# ML estimates for possibly hypothetical materials

crystal	space group	case	method	remark	result
Ti6Bi5Mo9	P4/nmm	(100) surface	an ML model of the study of adsorption in HSE06 (starting from r²SCAN's structures)	-	E_ads(H) from HSE06 -0.9 eV
Zr15PbO32	P1, No. 1	-	ML-r²SCAN, quasi-harmonic to first order	-	mean linear thermal expansion coefficient at 300 K from r2SCAN 7 10⁻⁶/K
Al2CdTe4	I-4, No. 82	Bi substitutional on Te (Bi_Te), growth conditions giving the lowest defect formation energy	ML-r²SCAN+rVV10 with HSE06 band edges	further charges may be stable	formation energy with the Fermi level at midgap 1.1 eV
HfSc2O4	P6_3/mmc, No. 194	-	ML-r²SCAN	-	E_f -3.4 eV atom⁻¹
VCuCsO4	Pna2_1, No. 33	-	ML-r²SCAN+U	-	shear modulus 17 GPa
Ga2Ni7Ge2(21-31) slab	P-6m2, No. 187	-	ML-r²SCAN	-	WF 4.7 eV
junction between InxAl1−xAs (x = 0.6875) and Al0.0625Ga0.9375As0.1875P0.8125 on a (001) InP substrate	-	-	ML-HSE06 + spin-orbit coupling	this method failed a lab check	conduction band offset (Al0.0625Ga0.9375As0.1875P0.8125 relative to In0.6875Al0.3125As) 0.1 eV
Ni alloyed with S (T = 500 K)	-	-	ML-r²SCAN	-	Gibbs energy of GB segregation -1.3 eV
film of monoclinic NbSb2(20-1) on hexagonal TaB2(10-11)	-	-	ML-r²SCAN+rVV10	this method failed a lab check	W_sep 1.5 J m-2
cubic CdF2(111)/monoclinic In2Si2O7(110) interface	-	-	ML-r²SCAN+rVV10 with HSE06 band edges	-	valence band offset (CdF2 relative to In2Si2O7) -1.4 eV
Mn5Si4Ge6	Fm-3m, No. 225	-	ML-r²SCAN	without LO-TO splitting	highest phonon wavenumber at q = 0 (without LO–TO splitting) 396 cm^-1
a-Al2O3–Ti3Tc interface, interfacial oxygen 4.5 nm⁻²	-	-	ML-r²SCAN	a learned potential made the glass	unrelaxed work of adhesion 2.9 J m-2
Nb3In contact to H-terminated diamond(001)	-	-	ML-r²SCAN with HSE06 band edges	this method failed a lab check	n-SBH 4.9 eV
BaSrSmSbO6	F-43m	-	ML-r²SCAN	-	static εr 26
cubic Ti3AlC(110)/orthorhombic CaZrO3(010) stack, coincidence cell 2	-	-	ML-r²SCAN+rVV10 with HSE06 band edges	this method failed a lab check	n-SBH 1.3 eV
ScPO4	I4_1/amd, No. 141	Ru in an interstitial position (Ru_i)	an ML model of the study of a defect (r²SCAN, against HSE06's band edges)	further charges may be stable	ΔEf of the defect at midgap under optimal growth conditions for its formation 5.9 eV
VNbSn2B4O6N4	P312, No. 149	-	ML-r²SCAN	-	electron effective mass m* 4 m₀
a-Al0.55B0.45O1.036N0.309	-	-	ML-r²SCAN with HSE06's shift	a learned potential made the glass; this method failed a lab check	estimated Tauc bandgap Eg 5.5 eV
RbAsSe2	C2/c	-	ML-HSE06+D3	-	estimated electronic band gap 2.2 eV
In3YO3	Pbam, No. 55	-	ML-r²SCAN	-	shear modulus 24 GPa
BaZn(CO3)2	R-3c	interstitial Ba	ML-HSE	further charges may be stable	(+/0) CTL above the VBM 4.2 eV
Au(110) contact to PtTe2 monolayer	-	-	ML-r²SCAN+rVV10 with HSE06 band edges	this method failed a lab check	n-SBH 0.7 eV
amorphous Bi65Pb26Mo9 oxide	-	-	ML-r²SCAN+rVV10	a learned potential made the glass	Young's modulus 34 GPa
Ag2H21C21N5O10	P-1, No. 2	-	ML-HSE	-	estimated electronic band gap 3.1 eV